formula & theory & mass density ρ$_{m}$ [g/cm³] \\
\hline
amorphous Ge$_{25}$Si$_{11}$Se$_{64}$ & an ML model of a learned potential & 3.81 \\
amorphous Si$_{3}$Sb$_{22}$Te$_{75}$ & an ML model of a learned potential & 5.91 \\